Estimates for ideal, clean interfaces

P63/mmc Mg(10-11) on P4/nmm Ta2Se(001) by surrogate r2SCAN+rVV10 -> ideal work of separation (W_sep) 0.59 J m⁻²
P-6m2 TaN(10-10) on Imma NiFe2O4(100) [spinel (110)] by surrogate r2SCAN+rVV10 (remark: this method failed a lab check: work of separation) -> ideal work of separation (W_sep) 1.35 J m⁻²
film of CsCl-type VTc(111) on rhombohedral NaInSe2(10-11) by surrogate r2SCAN+rVV10 (remark: this method failed a lab check: work of separation) -> ideal work of separation (W_sep) 2.24 J m⁻²
film of rhombohedral AgScO2(0001) on mullite-type Bi2Al4O9(100) by surrogate r2SCAN+rVV10 -> ideal work of separation (W_sep) 1.55 J m⁻²
Pnma NaMgF3(001) on P-43m Cu3VS4(110) by surrogate r2SCAN+rVV10 -> ideal work of separation (W_sep) 0.66 J m⁻²
film of hexagonal Ru2B3(10-10) on hexagonal AgCoO2(10-10) by surrogate r2SCAN+rVV10 (remark: this method failed a lab check: work of separation) -> ideal work of separation (W_sep) 3.24 J m⁻²
film of tetragonal PdHg(111) on cubic InP(110) by surrogate r2SCAN+rVV10 (remark: this method failed a lab check: work of separation) -> ideal work of separation (W_sep) 1.57 J m⁻²
film of rhombohedral LaAlO3(0001) on rhombohedral ZnPdF6(01-12) by surrogate r2SCAN+rVV10 -> ideal work of separation (W_sep) 1.39 J m⁻²